Estimates, from a fitted model

ML-estimated total thermal conductivity [W/(m K)]:
N2Na8Se = 2.03
C2/c Dy2Hf2O28W7 = 2.03
K2Al2Cr2S7 = 1.66
Pb0.8Ba0.2O = 1.49
AgBi2Ti4 = 1.88
Cu0.97Pt0.03I = 1.38
Ge8Nb11 = 10.7
BKO6Ti2 = 2.94